# Estimates from a network trained on simulations for real and hypothetical materials

Crystal & Space group & Case & Theory & Remark & Result \\
\hline
Ta2Nb5Sn & I4/mmm & (100) surface & ML-r2SCAN meta-GGA & - & adsorption energy of O by r2SCAN -2.95 eV \\
MnTaTe4 & P2/m & - & ML-r²SCAN+rVV10 & - & formation energy -0.38 eV/atom \\
Ag (100)/1L BiOI contact & - & - & ML-r²SCAN+rVV10 & - & unrelaxed work of separation 0.50 J/m² \\
rhombohedral Hf3GaCu3Si2 & R3m & - & ML-r2SCAN meta-GGA & - & resistivity at 300 K 42.7 μΩ cm \\
monoclinic C18H18O2S2 & P2_1/c & - & ML-HSE06 hybrid DFT & - & predicted band gap 3.55 eV \\
Pb (111)/1L SnS contact & - & - & ML-r²SCAN+rVV10 & - & unrelaxed work of separation 0.47 J/m² \\
tetragonal Ba4Bi2O & I4mm & substitutional lead impurity at the bismuth site (PbBi) & ML-HSE06 hybrid DFT & further charges may be stable & transition level above valence band (+1/0) 0.03 eV \\
K2MgH4 & I4/mmm & - & ML-r2SCAN meta-GGA & - & electronic permittivity 2.93 \\
RuGe (110)/rhombohedral LaAlO3 (10-14) stack & - & - & ML-r²SCAN+rVV10 with HSE06 band edges & - & valence offset (film less substrate) 3.51 eV \\
hexagonal V4LaC2Sb & P-6m2 & - & ML-r2SCAN meta-GGA & - & predicted band gap 0.00 eV \\
monoclinic Sc6Si4Ge2O21 & C2/m & - & ML-HSE06 hybrid DFT & - & electronic permittivity 3.38 \\
Li3CuMo2O8 & R3 & - & ML-r²SCAN+U & - & predicted band gap 2.09 eV \\
cubic NaIn3(211) surface & Pm-3m & - & ML-r2SCAN meta-GGA & - & work function 3.49 eV \\
monoclinic Y6(NH2)2As5 & C2/m & - & ML-r²SCAN, quasi-harmonic to first order & - & mean linear thermal expansion at 300 K by r2SCAN 11.5 10⁻⁶/K \\
Ba8InSn2 & Immm & - & ML-r2SCAN meta-GGA & - & plasma frequency 1.40 eV \\
hexagonal TiMo2C3 & P-6m2 & - & ML-r2SCAN meta-GGA & - & bulk modulus 335 GPa \\